Output of a DFT surrogate for possibly hypothetical materials (not simulated directly).

Calculations on hexagonal La3Sr2Si7 (No. 189) with ML-r2SCAN meta-GGA yield a S-wave velocity VS of 2.87 km/s.